ML estimates for possibly hypothetical materials (not calculations):

ML-r²SCAN+rVV10 run on 1L MoSSe (Se side down)/Au(111) finished: unrelaxed W_sep = 0.6 J/m²
an ML model of the study of adsorption in HSE06 (starting from r²SCAN's structures) run on NbV3 [Pm-3m], (1 1 1) surface finished: DFT-HSE06 adsorption energy of atomic sulfur = -3.5 eV